According to ML-r²SCAN, Nb₄Zn [Fmmm, orthorhombic] has an intrinsic resistivity at 300 K of 33.2 micro-ohm cm.
At the ML-GGA-PBEsol level, Mn₅CuAl₆ [Cmmm, orthorhombic] shows an intrinsic resistivity at 300 K of 29.2 micro-ohm cm.